# Neural-network predictions for materials that may not exist (not simulated directly)

[ML-r2SCAN+rVV10] TaN (110)/Sb2Te3 monolayer contact: work of adhesion W_adh for rigid separation = 2.97 J/m^2